rhombohedral Ba3In4O9 (R32, no. 155) by ML-r2SCAN+U => hole DOS effective mass 5 m₀
P63/mmc LiO(10-10) on P42/mnm SnO2(110) by ML-r2SCAN+rVV10 with HSE06 band edges => conduction band offset (LiO relative to SnO2) 3.6 eV
hexagonal Ti6Sb2S (P-62m, no. 189) by ML-r²SCAN => Drude plasma energy (maximum over directions) 2.5 eV
monoclinic Rb3K(BF4)4 (Pm, no. 6) by ML-r2SCAN shifted to the HSE06 gap => reciprocal dispersive power 130
NdAlO3(01-12) [R-3c] grown on CsAgO(110) [I4/m] by ML-r2SCAN+rVV10 with HSE06 band edges (remark: 4f levels left out) => conduction band offset (NdAlO3 relative to CsAgO) 2.8 eV
rhombohedral Co3Si2 (R-3m, no. 166) by ML-r²SCAN => estimated energy gap including spin-orbit interaction 0.0 eV
BaCaBr4 (P2/c) by ML-r2SCAN+rVV10 => hole DOS effective mass 4 m₀
Ba2IrBiN (P4/mmm) by ML-r2SCAN+rVV10 => reflectance (λ = 550 nm) 43 %